Source of all values: a machine-learned model estimating the named method's output, not calculations or measurements. Some random noise has been added.

The value we adopt for the ML-HSE06 pair binding energy (energy of the isolated neutral defects minus that of the neutral pair) of Ge containing a single Fe interstitial and Cd occupying one Ge site as nearest neighbours is 1.3 eV.
ML-r2SCAN predicts the relaxed work of separation (impurity left on the energetically preferred surface) for Sr(111) on V2C(111) (ζ-Fe2N structure) with 13.5 atoms of B per square nanometre trapped beneath the film (remark: not checked against measurements) to be 1.9 J/m2.
Density functional theory with ML-r2SCAN puts the segregation energy (final minus initial energy as the dopant leaves the semiconductor interior for the best interface site) for the ScGe/Si(110) interface with the B-on-Si substitution (remark: an idealized interface) at about -1.3 eV.
ML-HSE06 pairwise binding energy for the nearest-neighbour configuration of the Au_W substitutional defect and the Si_W substitutional defect in bulk 2H-WSe2 (remark: all defects neutral): 1.2 eV.
Question: For InGaZnO4 containing one Al atom in place of a host Ga atom and one F atom in an interstitial position as nearest neighbours, what is the association energy (energy released on pairing, with all species neutral) in ML-HSE06? Answer: 1.0 eV.
With exchange and correlation described by ML-HSE06, the interstitial binding energy (relative to the existing neutral cluster and a distant neutral interstitial, positive if bound) for a single Pd interstitial held at a complex of one vacancy and two Se on adjoining lattice sites in germanium is about 2.4 eV.
ML-HSE06 | In on the Si sublattice adjacent to the Ag-on-Ge substitution in SiGe, ordered as zinc blende (the real alloy is random) | pair dissociation energy (energy needed to split the neutral pair into isolated neutral defects) | 0.7 eV
The table lists the ML-HSE06 defect-defect binding energy for the first-neighbour pair formed by the Mg_B substitutional defect and the Ru_B substitutional defect in BN (F-43m) (remark: all defects neutral) as about 0.3 eV.
ML-r2SCAN predicts the interfacial segregation energy for substitutional Sn at the interface of Si(001) with an overlayer of Hf3Si2 (remark: an idealized interface) to be about -0.25 eV.
The value we adopt for the ML-r2SCAN best-site segregation energy of an extra Zr atom between lattice sites at the interface that SiGe(001) forms with amorphous SrO (remark: an idealized interface; a learned potential made the glass) is -3.30 eV.
